Neural-network predictions (not simulated directly):

When Ba1 La1 N7 Si4 (P6_3mc) is calculated with ML-r2SCAN shifted to the HSE06 gap, the Abbe's number is 30.

We ran ML-r2SCAN shifted to the HSE06 gap on CdAs2O6 (P-31m) and found that its nc(589 nm) is 1.9.

When La5 Sn1 Zn4 (P4/mmm) is calculated with ML-r²SCAN, the C11 is 70 GPa.

We ran ML-r2SCAN+rVV10 on TlSe3 (P-421m) and found that its mean phonon frequency is 107 cm⁻¹.

We ran ML-r²SCAN on Cr1 Ir1 Pt1 Ta1 (P4/mmm) and found that its Im ε_inter at ħω = 1 eV is 29.

We ran ML-r²SCAN on ZrZn3 (Pnma) and found that its C12 is 81 GPa.

We ran ML-r2SCAN+rVV10 shifted to the HSE06 gap on As1 S4 Sc1 (P321) and found that its direct absorption edge (α = 10 μm⁻¹) is 3.0 eV.

We ran ML-r²SCAN on Cu3 Ni8 Pd3 Zn4 (P4/mmm) and found that its minimum plasma energy ħω_p is 4.1 eV.